Surrogate-model predictions

When Cmcm SrSn(001) on R-3m AgScO2(01-12) is calculated with surrogate r2SCAN+rVV10 (remark: this method failed a lab check: work of separation), the interfacial work of separation is 0.9 J/m2.

We ran surrogate r2SCAN+rVV10 on tetragonal Zr2Ni(110) on top of cubic Cu(110) and found that its interfacial work of separation is 3.7 J/m2.

We ran surrogate r2SCAN+rVV10 on rhombohedral PdCoO2(0001) on top of hexagonal CoSn(20-21) and found that its interfacial work of separation is 4 J/m2.

We ran surrogate r2SCAN+rVV10 on W(110) on top of KBr(001) (rock salt structure) (remark: this method failed a lab check: a work of adhesion's change between two substrates) and found that its interfacial work of separation is 0.5 J/m2.

When P63/mmc Lu(10-10) on I4/mcm CuAl2(101) is calculated with surrogate r2SCAN+rVV10, the interfacial work of separation is 3.1 J/m2.

We ran surrogate r2SCAN+rVV10 on hexagonal LaGa2(0001) on top of cubic Cs2ZrCl6(111) (remark: this method failed a lab check: work of separation) and found that its interfacial work of separation is 0.7 J/m2.

When cubic Mo3Ge(110) on top of cubic LaMg2(110) is calculated with surrogate r2SCAN+rVV10, the interfacial work of separation is 3.1 J/m2.

We ran surrogate r2SCAN+rVV10 on Ibam Ti6Ge5(011) on P63/mmc LaSeF(10-10) (remark: this method failed a lab check: work of separation) and found that its interfacial work of separation is 0.9 J/m2.

When I41md TaP(001) on Fd-3m C(110) is calculated with surrogate r2SCAN+rVV10 (remark: this method failed a lab check: work of separation), the interfacial work of separation is 6 J/m2.

We ran surrogate r2SCAN+rVV10 on Sb(0001) on top of CaTiO3(001) (orthorhombic perovskite structure) (remark: this method failed a lab check: a work of adhesion's change between two substrates) and found that its interfacial work of separation is 0.3 J/m2.

When hexagonal GaN(10-10) on top of rhombohedral CdCl2(0001) is calculated with surrogate r2SCAN+rVV10, the interfacial work of separation is 0.3 J/m2.

We ran surrogate r2SCAN+rVV10 on cubic Mo3Ga(110) on top of tetragonal Hf3Si2(110) and found that its interfacial work of separation is 5.1 J/m2.

When AgMg(110) on top of WO3(001) (monoclinic tungsten trioxide structure) is calculated with surrogate r2SCAN+rVV10 (remark: this method failed a lab check: a work of adhesion's change between two substrates), the interfacial work of separation is 1.4 J/m2.

When hexagonal Ti2GaC(0001) on top of orthorhombic RuB2(100) is calculated with surrogate r2SCAN+rVV10, the interfacial work of separation is 4.9 J/m2.

When cubic RbH(100) on top of cubic NaF(100) is calculated with surrogate r2SCAN+rVV10, the interfacial work of separation is 0.2 J/m2.

We ran surrogate r2SCAN+rVV10 on cubic ScPt3(100) on top of tetragonal BaHfN2(001) (remark: this method failed a lab check: work of separation) and found that its interfacial work of separation is 2.1 J/m2.

When hexagonal Hf(10-10) on top of orthorhombic TiSi(210) is calculated with surrogate r2SCAN+rVV10, the interfacial work of separation is 3.9 J/m2.

We ran surrogate r2SCAN+rVV10 on RuAl(110) on YTaO4(−111) (M′-fergusonite structure) (remark: this method failed a lab check: a work of adhesion's change between two substrates) and found that its interfacial work of separation is 1.2 J/m2.

We ran surrogate r2SCAN+rVV10 on hexagonal MoN(10-10) on top of cubic NdS(100) and found that its interfacial work of separation is 2.2 J/m2.

When cubic MgCu2(110) on top of hexagonal SrAg5(0001) is calculated with surrogate r2SCAN+rVV10, the interfacial work of separation is 2.2 J/m2.

We ran surrogate r2SCAN+rVV10 on cubic ZnFe2O4(100) on top of orthorhombic CuSbS2(001) and found that its interfacial work of separation is 1.3 J/m2.

When TiN(001) on top of CaCO3(10−14) (calcite structure) is calculated with surrogate r2SCAN+rVV10 (remark: this method failed a lab check: a work of adhesion's change between two substrates), the interfacial work of separation is 0.8 J/m2.

When cubic MgAu(110) on top of tetragonal IrO2(110) is calculated with surrogate r2SCAN+rVV10, the interfacial work of separation is 2.8 J/m2.

When Pm-3m YMg(111) on Cmcm ScGe(001) is calculated with surrogate r2SCAN+rVV10, the interfacial work of separation is 1.9 J/m2.

When Pb(001) on top of NiSi2(110) (fluorite structure) is calculated with surrogate r2SCAN+rVV10 (remark: this method has passed no lab check, and failed one on pairs that react), the interfacial work of separation is 1.1 J/m2.

We ran surrogate r2SCAN+rVV10 on Ca(111) on C-ended Ti3AlC(111) (antiperovskite structure) (remark: this method has passed no lab check, and failed one on pairs that react) and found that its interfacial work of separation is 2.6 J/m2.

We ran surrogate r2SCAN+rVV10 on tetragonal Ni2B(211) on top of tetragonal AgGaSe2(101) (remark: this method failed a lab check: work of separation) and found that its interfacial work of separation is 1.6 J/m2.

We ran surrogate r2SCAN+rVV10 on Pm-3m ScRh3(100) on Fm-3m HfO2(110) (remark: this method failed a lab check: work of separation) and found that its interfacial work of separation is 1.9 J/m2.

We ran surrogate r2SCAN+rVV10 on cubic Pd(111) on top of rhombohedral NaScO2(0001) (remark: this method failed a lab check: work of separation) and found that its interfacial work of separation is 0.8 J/m2.

We ran surrogate r2SCAN+rVV10 on cubic Ca(100) on top of cubic NdSe(100) and found that its interfacial work of separation is 0.8 J/m2.

When I-42m V3S(110) on P6/mmm LaZn5(10-10) is calculated with surrogate r2SCAN+rVV10, the interfacial work of separation is 2.2 J/m2.

When cubic ZnSe(110) on top of orthorhombic CoAsS(010) is calculated with surrogate r2SCAN+rVV10, the interfacial work of separation is 0.7 J/m2.